Properties predicted by machine learning (not calculations).

compound, space group, case, functional, surface energy σ [J/m^2]
Sc8Ga2Ge, C2/m, (001) surface, ML-r²SCAN, 1.29
ruthenium(III) iodide (31-2) surface, "C2/m, #12", -, ML-r2SCAN+rVV10, 0.21